Please note that all values here are machine-learned estimates of the indicated method's results, not actual calculations or measurements. Some random noise has been added.

What does estimated r²SCAN give for the solute segregation energy (energy with the dopant at its preferred interface site less that with it in the semiconductor) of an interstitial Al atom placed at the ScIn3 (relaxed from COD 1539387)-on-SiGe(001) interface (remark: an idealized interface)? -2.1 eV.
Applied to an interface between HfSi and SiGe(001) containing the Ti interstitial (remark: an idealized interface), estimated r²SCAN gives the best-site segregation energy (interface minus semiconductor interior) as about -2.7 eV.
For the segregation energy (final minus initial energy as the dopant leaves the semiconductor interior for the best interface site) of one Ru atom in an interstitial position where Zr6FeAl2 meets Si(001) (remark: an idealized interface), estimated r²SCAN yields -2.48 eV.
When substitutional S on the Si site at the interface of LaZn4 on Si(001) (remark: an idealized interface) is treated with estimated r²SCAN, the best-site segregation energy (interface minus semiconductor interior) is -3.92 eV.
With estimated r²SCAN, the best-site segregation energy for Sb on a host lattice site at the buried interface of Y0.8Sr0.2O1.4-covered Si(001) (remark: an idealized interface; a learned potential made the glass) is about 0.4 eV.
At the estimated r²SCAN level, the bulk-to-interface segregation energy for one Te atom in place of a host Si atom at the interface of Si(110) with an overlayer of SrGe (relaxed from COD 2311053) (remark: an idealized interface) is -3.31 eV.
The estimated r²SCAN result for the interface segregation energy of a single vanadium interstitial where HfIr3 meets Si(001) (remark: an idealized interface) is -2.83 eV.
When the F_i defect sitting between the Ti3Pt5 film and the Si(110) surface (remark: an idealized interface) is treated with estimated r²SCAN, the dopant segregation energy (best interface site relative to the semiconductor interior, negative if the interface is preferred) is -0.7 eV.
For reference, the estimated r²SCAN interfacial dopant segregation energy for the Cu_i defect sitting between the Al2Hf2O7 film and the Si(001) surface (remark: an idealized interface; a learned potential made the glass) is -0.1 eV.
We report the estimated r²SCAN interfacial segregation energy for interstitial vanadium located at the Si(001)/Tl boundary (remark: an idealized interface) as -0.75 eV.
Entry for one C atom in an interstitial position at the interface of Si(001) with an overlayer of EuSi2 (remark: an idealized interface): estimated r²SCAN segregation energy per dopant atom = about -3.32 eV.
The value we adopt for the estimated r²SCAN segregation energy (best interface site versus semiconductor bulk, negative values favour pile-up) of a single As atom replacing Ge sitting between the Gd3Si5 (AlB2 type with ordered vacancies) film and the Ge(001) surface (remark: an idealized interface) is -1.84 eV.
For interstitial Cl sitting between the Sr (fcc) film and the Si(110) surface (remark: an idealized interface), we find the estimated r²SCAN interface segregation energy (lowest-energy interface site minus semiconductor bulk site) to be -7.1 eV.
In this work, the interface segregation energy (lowest-energy interface site minus semiconductor bulk site) for Sb on the Si sublattice at the interface of Cr3Si on Si(001) (remark: an idealized interface) at the estimated r²SCAN level is -0.5 eV.
In estimated r²SCAN, the interfacial segregation energy associated with the Pd5B2 (relaxed from COD 1525620)/Si(001) interface with interstitial vanadium (remark: an idealized interface) is -1.52 eV.
The entry for an interstitial Pt atom at an interface site in the AlO1.29N0.14/Si(001) stack (remark: an idealized interface; a learned potential made the glass) records the estimated r²SCAN interface segregation energy (lowest-energy interface site minus semiconductor bulk site) as -0.94 eV.
In this work, the interface segregation energy (lowest-energy interface site minus semiconductor bulk site) for vanadium at an interstitial site at the ZrSi2/Ge(110) interface (remark: an idealized interface) at the estimated r²SCAN level is -3.0 eV.
Here the best-site segregation energy (interface minus semiconductor interior) for an interface between TiCu2Al and Si(111) containing the Be_Si substitutional defect (remark: an idealized interface) is given by estimated r²SCAN as about -2.5 eV.
